Machine-learning estimates, not calculations

monoclinic hafnium dioxide, phosphorus–tantalum defect pair (PO–TaHf); surrogate HSE06 (remark: shallow levels aren't counted); transition level above valence band (+2/0) 2.17 eV
cubic scandium(III) oxide, cobalt–hydrogen defect pair (Co_i–H_i); ML-estimated HSE06 (remark: shallow levels aren't counted); transition level above valence band (+3/+2) 2.4 eV
α-quartz GeO2 in P3121, N on O's site next to interstitial Li; ML-HSE06 (remark: shallow levels aren't counted); transition level above valence band (+2/+1) 0.44 eV
alpha-quartz silicon(IV) oxide in P3221, No. 154, sodium–fluorine defect pair (Na_Si–F_i); ML-HSE06 (remark: shallow levels aren't counted); transition level above valence band (-2/-3) 4.45 eV
monoclinic zirconium oxide, tungsten–sodium defect pair (W_Zr–Na_i); estimated HSE06 (remark: shallow levels aren't counted); transition level above valence band (+1/0) 4.51 eV
hafnon (hafnium(IV) silicate), iron–manganese defect pair (FeHf–MnHf); ML-estimated HSE06 (remark: shallow levels aren't counted); transition level above valence band (+2/+1) 0.37 eV
diamond (carbon), chlorine–lithium defect pair (Cl_i–Li_i); ML-HSE06 (remark: shallow levels aren't counted); transition level above valence band (0/-1) 5.14 eV
elemental silicon-I, bismuth–sodium defect pair (Bi_Si–Na_i); ML-HSE06 (remark: shallow levels aren't counted); transition level above valence band (+1/0) 0.95 eV
4H-carborundum, boron–yttrium defect pair (BSi–YC); ML-HSE06 (remark: shallow levels aren't counted); transition level above valence band (+1/0) 1.26 eV
wurtzite aluminium nitride, barium–tantalum defect pair (BaAl–TaAl); estimated HSE06 (remark: shallow levels aren't counted); transition level above valence band (0/-1) 4.85 eV
bixbyite indium sesquioxide, copper–selenium defect pair (CuIn–SeO); ML-predicted HSE06 (remark: shallow levels aren't counted); transition level above valence band (0/-2) 2.3 eV
β-gallia in C2/m, No. 12, vacancy–nitrogen defect pair (Vac_Ga–N_i); ML-estimated HSE06 (remark: shallow levels aren't counted); transition level above valence band (-1/-2) 2.7 eV
rhombohedral lanthanum aluminum oxide in R-3c, No. 167, calcium–yttrium defect pair (CaLa–YAl); ML-HSE06 (remark: shallow levels aren't counted); transition level above valence band (+1/0) 0.38 eV
zinc-blende gallium monoarsenide, boron–nitrogen defect pair (B_Ga–N_i); estimated HSE06 (remark: shallow levels aren't counted); transition level above valence band (+1/0) 0.25 eV
A-lanthanum(III) oxide, chlorine–yttrium defect pair (ClO–YLa); ML-predicted HSE06 (remark: shallow levels aren't counted); transition level above valence band (+3/+1) 0.58 eV
zinc-blende indium monophosphide, gallium–carbon defect pair (Ga_P–C_i); estimated HSE06 (remark: shallow levels aren't counted); transition level above valence band (+1/0) 0.42 eV